# A fitted model's guesses for known or invented materials (not calculations)

crystal, space group, theory, result
K4Bi3SbO12, R-3, ML-r²SCAN, hole mass 13.0 m_e
C4H4N2O10V4Zn, Cmcm, ML-r2SCAN+rVV10, hole mass 4.2 m_e
AlIn2BiSe2S2O2, Cc, "ML-r2SCAN+rVV10, without spin-orbit coupling, averaged at 300 K, over all directions", mean hole mass 1.21 mₑ
Mg30ZnVO32, P4/mmm, ML-r2SCAN+U, hole mass 36 m_e
K2NaZnB5O10, C2/c, ML-r²SCAN, hole mass 10.2 m_e
Tl2SrI8, C2/m, ML-r²SCAN, hole mass 1.45 m_e
Ba2CdO3, Immm, ML-r²SCAN, hole mass 1.09 m_e
Sb4GeO7, Cm, ML-HSE06 + spin-orbit coupling, hole mass 1.86 m_e
C5H11F4N2P, P-1, ML-r2SCAN+rVV10, hole mass 7.4 m_e
CdBr2·2H2O, C2/m, ML-r2SCAN+U+rVV10, hole mass 1.59 m_e
CaSn5Se6, C2/m, ML-r2SCAN+rVV10, hole mass 0.135 m_e
Rb2Cr7Cu3Te14O41, Pm, ML-r2SCAN+U, hole mass 11.9 m_e